# ML estimates for possibly hypothetical materials (not first-principles results)

Calculations on 1L-GaTe/Ti(112̄0) with ML-r2SCAN+rVV10 with HSE06 band edges (remark: this method failed a lab check) yield a Schottky barrier height for electrons of 1.22 eV.
Calculations on 1L-InSe/Zn(0001) with ML-r2SCAN+rVV10 with HSE06 band edges (remark: this method failed a lab check) yield a Schottky barrier height for electrons of 0.21 eV.
Calculations on 1L-Bi₂Te₃/Pd₃Ni(111) with ML-r2SCAN+rVV10 with HSE06 band edges (remark: this method failed a lab check) yield a Schottky barrier height for electrons of -0.52 eV.
Calculations on monolayer PbI2 on In(001) with ML-r2SCAN+rVV10 with HSE06 band edges (remark: this method failed a lab check) yield a Schottky barrier height for electrons of -0.20 eV.
With ML-r2SCAN+rVV10 with HSE06 band edges, we obtain for 1L-SnO/Hf(0001) (remark: this method failed a lab check) a Schottky barrier height for electrons of 1.60 eV.
With ML-r2SCAN+rVV10 with HSE06 band edges, we obtain for monolayer WSi2N4 on RuO2(110) (remark: this method failed a lab check) a Schottky barrier height for electrons of 2.06 eV.
Calculations on monolayer PtTe2 on W(100) with ML-r2SCAN+rVV10 with HSE06 band edges (remark: this method failed a lab check) yield a Schottky barrier height for electrons of 1.22 eV.
With ML-r2SCAN+rVV10 with HSE06 band edges, we obtain for 1L-PbI₂/Tl(0001) (remark: this method failed a lab check) a Schottky barrier height for electrons of -0.43 eV.
With ML-r2SCAN+rVV10 with HSE06 band edges, we obtain for 1L-SnSe/VSe₂ (remark: this method failed a lab check) a Schottky barrier height for electrons of 1.46 eV.
With ML-r2SCAN+rVV10 with HSE06 band edges, we obtain for 1L-WSe₂/Sc(0001) (remark: this method failed a lab check) a Schottky barrier height for electrons of 0.69 eV.
With ML-r2SCAN+rVV10 with HSE06 band edges, we obtain for 1L-MoS₂/Ru(112̄0) (remark: this method failed a lab check) a Schottky barrier height for electrons of 0.95 eV.
With ML-r2SCAN+rVV10 with HSE06 band edges, we obtain for 1L-MoSSe (Se side down)/Pb(111) (remark: this method failed a lab check) a Schottky barrier height for electrons of 0.60 eV.
Calculations on 1L-α-In₂Se₃ (tetrahedral In down)/Co(0001) with ML-r2SCAN+rVV10 with HSE06 band edges (remark: this method failed a lab check) yield a Schottky barrier height for electrons of 0.14 eV.
Calculations on 1L-SnSe₂/Mg(101̄0) with ML-r2SCAN+rVV10 with HSE06 band edges (remark: this method failed a lab check) yield a Schottky barrier height for electrons of 0.04 eV.
Calculations on 1L-HfSe₂/NbS₂ with ML-r2SCAN+rVV10 with HSE06 band edges (remark: this method failed a lab check) yield a Schottky barrier height for electrons of 1.19 eV.
With ML-r2SCAN+rVV10 with HSE06 band edges, we obtain for 1L-antimonene/Zn(0001) (remark: this method failed a lab check) a Schottky barrier height for electrons of 0.71 eV.